AuSc6S4 (space group Cmcm, no. 63); ML-r²SCAN; worst-axis resistivity scaling figure of merit ρ0 × λ 38.0 ×10⁻¹⁶ Ω m²
In4SiBi4 (space group I4/m, no. 87); ML-r²SCAN+rVV10; worst-axis resistivity scaling figure of merit ρ0 × λ 16.0 ×10⁻¹⁶ Ω m²
NbC (niobium monocarbide) (space group P6_3/mmc, no. 194); ML-r²SCAN; worst-axis resistivity scaling figure of merit ρ0 × λ 18.3 ×10⁻¹⁶ Ω m²
TiPd5Al (space group P4/mmm); ML-r²SCAN; worst-axis resistivity scaling figure of merit ρ0 × λ 33.6 ×10⁻¹⁶ Ω m²
LaIr2Al10 (space group Fmmm, no. 69); ML-r²SCAN; worst-axis resistivity scaling figure of merit ρ0 × λ 28.7 ×10⁻¹⁶ Ω m²
Y11Th3Mg2Fe2Ni6 (space group Pm, no. 6); ML-r²SCAN; worst-axis resistivity scaling figure of merit ρ0 × λ 53 ×10⁻¹⁶ Ω m²
SrAg2HgAs (space group I4mm, no. 107); ML-r²SCAN; worst-axis resistivity scaling figure of merit ρ0 × λ 33.0 ×10⁻¹⁶ Ω m²
ScTi12VC3N11 (space group C2/m, no. 12); ML-r²SCAN; worst-axis resistivity scaling figure of merit ρ0 × λ 21.6 ×10⁻¹⁶ Ω m²